Machine-learning estimates, not calculations

formula & theory & remark & work of separation [J m-2] \\
\hline
Pd (111)–Sr-terminated SrSnO$_{3}$ (010) (orthorhombic perovskite structure) interface & estimated r2SCAN+rVV10 & this method failed a lab check: a work of adhesion's change between two substrates & 1.03 \\
Imm2 Cu$_{2}$SnTe$_{3}$ (121) on top of P6$_{3}$mc MoN (11-20) & estimated r2SCAN+rVV10 & - & 1.93 \\
Immm V$_{3}$B$_{4}$ (001) on top of Fddd TiSi$_{2}$ (111) & estimated r2SCAN+rVV10 & - & 4.09 \\
P4/mmm TiAlN$_{2}$ (001) [rock salt (100)] on top of Pnma BaH$_{2}$ (001) & estimated r2SCAN+rVV10 & this method failed a lab check: work of separation & 0.99 \\
Fd-3m ZrW$_{2}$ (110) on top of Fd-3m LaNi$_{2}$ (100) & estimated r2SCAN+rVV10 & - & 3.99 \\
Fm-3m NdSe (100) on top of P6$_{3}$/mmc MoTe$_{2}$ (0001) & estimated r2SCAN+rVV10 & this method failed a lab check: work of separation & 0.63 \\
P6$_{3}$/mmc Re (0001) on top of Pnma YScO$_{3}$ (110) & estimated r2SCAN+rVV10 & this method failed a lab check: work of separation & 1.62 \\
P42/mnm TaO2(110) on I41/amd YSi2(001) & estimated r2SCAN+rVV10 & - & 1.3 \\